Output of a DFT surrogate:

formula, space group, case, theory, remark, result
31.3Y2O3·50.7GeO2·17.9Al2O3 glass, -, -, ML-r2SCAN with HSE06's shift, a learned potential made the glass; this method failed a lab check, predicted Tauc gap 5.06 eV
Pt solute in Ti at 850 K, -, -, ML-r²SCAN, -, grain boundary segregation free energy -0.42 eV
Ca3Mg8Fe3, No. 71, -, ML-r²SCAN, -, E_form 0.11 eV/atom
magnesium fluoride (100) [P42/mnm] on top of indium monosulfide (100) [Pnnm], -, -, ML-r2SCAN+rVV10 with HSE06 band edges, -, hole barrier from MgF2 into InS -4.58 eV
monolayer WSSe (S side down) supported on ruthenium(10-11), -, -, ML-r2SCAN+rVV10 with HSE06 band edges, this method failed a lab check, Ec − EF at the interface 0.74 eV
Sc3O2F5, No. 62, -, ML-r²SCAN, -, average electron effective mass 5.6 m_e
Be2Au3Bi, No. 123, -, ML-r²SCAN, -, predicted band gap 0.00 eV
bilayer InBr3, -, -, ML-r2SCAN+rVV10, this method failed a lab check, energy per unit area required to separate the layers 0.176 J/m2
MgHgSi2As4, No. 82, H at an interstitial site (H_i), "an ML model of the study of a defect (r2SCAN, against HSE06's band edges)", further charges may be stable, ΔHf of the defect at EF = E_VBM + Eg/2 in its most favorable growth limit 1.46 eV
interface between CuAu(101) and lanthanum oxybromide (001), -, -, ML-r2SCAN+rVV10 with HSE06 band edges, -, Ec − EF at the interface 1.77 eV
Mg2CdTe3, No. 43, Te-on-Cd antisite (Te_Cd), ML-r2SCAN with HSE06 band edges, further charges may be stable, trap level Et − Ev (0/+1) 0.70 eV
Ag8Sc7TiSe16(01-12) slab, No. 166, -, ML-r²SCAN, -, E_surf 0.41 J/m2
Ag3Sn in contact with 4H-SiC(000-1), -, -, ML-r2SCAN with HSE06 band edges, this method failed a lab check, Ec − EF at the interface 2.62 eV
Ta2W2O11, P-1, -, ML-HSEsol, -, static dielectric constant κ 38.6
Tl in Cu at 400 K, -, -, ML-r²SCAN, -, grain boundary segregation free energy -0.77 eV
"ErGa3 in contact with silicon(001), with segregated P", -, -, ML-r²SCAN, -, specific interface energy γi 0.54 J/m2